1. monolayer GeS on AuAl2(111): ML-r2SCAN+rVV10 unrelaxed work of separation W_sep 1.24 J/m²
2. Ir (111) contact to monolayer GaS: ML-r2SCAN+rVV10 unrelaxed work of separation W_sep 0.90 J/m²
3. monolayer ZrNCl on NiTe2: ML-r2SCAN+rVV10 unrelaxed work of separation W_sep 0.22 J/m²
4. Ir (111) contact to monolayer GeSe: ML-r2SCAN+rVV10 unrelaxed work of separation W_sep 2.07 J/m²
5. Td-WTe2 contact to monolayer SnS2: ML-r2SCAN+rVV10 unrelaxed work of separation W_sep 0.24 J/m²
6. NiSi2 (110) contact to monolayer GaTe: ML-r2SCAN+rVV10 unrelaxed work of separation W_sep 0.34 J/m²
7. monolayer α-In2Se3 (tetrahedral In down) on Ti3C2Cl2: ML-r2SCAN+rVV10 unrelaxed work of separation W_sep 0.22 J/m²
8. Pb (110) contact to monolayer antimonene: ML-r2SCAN+rVV10 unrelaxed work of separation W_sep 0.45 J/m²
9. monolayer WS2 on NbSe2: ML-r2SCAN+rVV10 unrelaxed work of separation W_sep 0.30 J/m²
10. Pb (111) contact to monolayer antimonene: ML-r2SCAN+rVV10 unrelaxed work of separation W_sep 0.42 J/m²
11. TaC (100) contact to monolayer BiOCl: ML-r2SCAN+rVV10 unrelaxed work of separation W_sep 0.48 J/m²
12. Ti2CCl2 contact to monolayer MoSSe (Se side down): ML-r2SCAN+rVV10 unrelaxed work of separation W_sep 0.29 J/m²
13. monolayer WSi2N4 on Ru(10-11): ML-r2SCAN+rVV10 unrelaxed work of separation W_sep 0.61 J/m²
14. TaC (100) contact to monolayer PbI2: ML-r2SCAN+rVV10 unrelaxed work of separation W_sep 0.36 J/m²
15. ZrC (100) contact to monolayer WSe2: ML-r2SCAN+rVV10 unrelaxed work of separation W_sep 0.49 J/m²
16. WSi2 (110) contact to monolayer BiOCl: ML-r2SCAN+rVV10 unrelaxed work of separation W_sep 0.50 J/m²
17. Ga (010) contact to monolayer arsenene: ML-r2SCAN+rVV10 unrelaxed work of separation W_sep 0.92 J/m²
18. Hf (10-10) contact to monolayer PtSe2: ML-r2SCAN+rVV10 unrelaxed work of separation W_sep 4.55 J/m²
19. Cr (110) contact to monolayer PbI2: ML-r2SCAN+rVV10 unrelaxed work of separation W_sep 2.32 J/m²
20. HfSiS contact to monolayer PdSe2: ML-r2SCAN+rVV10 unrelaxed work of separation W_sep 0.27 J/m²
21. Ag (100) contact to monolayer Sb2Te3: ML-r2SCAN+rVV10 unrelaxed work of separation W_sep 0.85 J/m²
22. Tl (10-10) contact to monolayer MoTe2: ML-r2SCAN+rVV10 unrelaxed work of separation W_sep 0.43 J/m²
23. monolayer PdSe2 on Ir(111): ML-r2SCAN+rVV10 unrelaxed work of separation W_sep 2.70 J/m²
24. Pd (100) contact to monolayer WSSe (Se side down): ML-r2SCAN+rVV10 unrelaxed work of separation W_sep 1.32 J/m²